Surrogate-model predictions

According to ML-predicted r²SCAN, diffusion of aluminum-site phosphorus via aluminum vacancies in wurtzite aluminum nitride (P63mc) (-1 charge state) has a migration barrier of 3.43 eV.
At the ML-predicted HSE level, migration of the tungsten interstitial in bixbyite indium oxide (Ia-3) (+6 charge state) shows a migration barrier of 1.72 eV.
According to surrogate r²SCAN, diffusion of nitrogen-site tellurium via nitrogen vacancies in WC-type tantalum nitride (P-6m2) has a migration barrier of 5.62 eV.
At the ML-estimated HSE level, diffusion of zinc-site rhenium via zinc vacancies in zinc blende ZnSe (F-43m) (+3 charge state) shows a migration barrier of 2.2 eV.
At the surrogate r²SCAN level, Si migration by the vacancy mechanism in HfO2 (P21/c) (monoclinic, on O's site, paired with a vacancy of O, charge -2) shows a migration barrier of 3.31 eV.
At the surrogate r²SCAN level, S migration by the interstitial mechanism in CdTe (F-43m) (zinc-blende, charge 0) shows a migration barrier of 0.54 eV.
At the surrogate HSE level, diffusion of beryllium-site scandium via beryllium vacancies in wurtzite beryllium oxide (P63mc) (-1 charge state) shows a migration barrier of 2.25 eV.
According to ML-HSE, As migration by the vacancy mechanism in SnO (P4/nmm) (tetragonal, on O's site, paired with a vacancy of O, charge -1) has a migration barrier of 2.8 eV.
At the estimated r²SCAN level, migration of the tungsten interstitial in rhombohedral yttrium oxyfluoride (R-3m) (+2 charge state) shows a migration barrier of 1.69 eV.
According to ML-estimated HSE, diffusion of zinc-site titanium via zinc vacancies in zinc blende ZnTe (F-43m) (neutral) has a migration barrier of 1.56 eV.
According to ML-r²SCAN, diffusion of lanthanum-site niobium via lanthanum vacancies in hexagonal lanthanum oxide (P-3m1) (-1 charge state) has a migration barrier of 2.06 eV.
At the estimated r²SCAN level, Cl migration by the vacancy mechanism in BN (F-43m) (zinc-blende, on N's site, paired with a vacancy of N, charge +3) shows a migration barrier of 6.87 eV.
According to estimated r²SCAN, diffusion of gallium-site tantalum via gallium vacancies in zinc blende gallium phosphide (F-43m) (-1 charge state) has a migration barrier of 2.2 eV.
According to estimated r²SCAN, migration of the bromine interstitial in diamond-cubic germanium (Fd-3m) (-1 charge state) has a migration barrier of 1.18 eV.
At the ML-estimated r²SCAN level, migration of the molybdenum interstitial in monoclinic zirconia (P21/c) (+3 charge state) shows a migration barrier of 2.48 eV.
At the ML-estimated r²SCAN level, migration of the yttrium interstitial in rutile germanium dioxide (P42/mnm) (+1 charge state) shows a migration barrier of 0.79 eV.
According to estimated HSE, migration of the palladium interstitial in orthorhombic yttrium fluoride (Pnma) (neutral) has a migration barrier of 0.74 eV.
At the ML-predicted HSE level, diffusion of gallium-site tungsten via gallium vacancies in zinc blende gallium antimonide (F-43m) (-1 charge state) shows a migration barrier of 2.06 eV.
At the ML-predicted r²SCAN level, migration of the selenium interstitial in rock salt magnesium oxide (Fm-3m) (neutral) shows a migration barrier of 1.11 eV.
According to surrogate r²SCAN, diffusion of oxygen-site bromine via oxygen vacancies in rhombohedral lithium tantalate (R3c) (+1 charge state) has a migration barrier of 3.44 eV.
According to ML-predicted r²SCAN, Pt migration by the vacancy mechanism in Si (Fd-3m) (diamond-cubic, on Si's site, paired with a vacancy of Si, charge +2) has a migration barrier of 1.54 eV.
At the ML-predicted r²SCAN level, H migration by the interstitial mechanism in GaN (P63mc) (wurtzite, charge -1) shows a migration barrier of 1.7 eV.
According to ML-predicted r²SCAN, C migration by the interstitial mechanism in Ga2O3 (C2/m) (β-phase, charge +2) has a migration barrier of 1.36 eV.
At the ML-predicted r²SCAN level, migration of the ruthenium interstitial in cuprite cuprous oxide (Pn-3m) (+2 charge state) shows a migration barrier of 0.97 eV.